These calculated values have been blurred a little, so none is exact

Compound & Space group & System & Theory & Remark & Charge-state transition level (2+/0) referenced to the VBM [eV] \\
\hline
o-HfO2 & Pca2_1, no. 29 & Sr_Hf-Sr_Hf complex & approximate DFT-HSE06 & the host may rearrange around Sr_Hf–Sr_Hf(+2) & 0.61 \\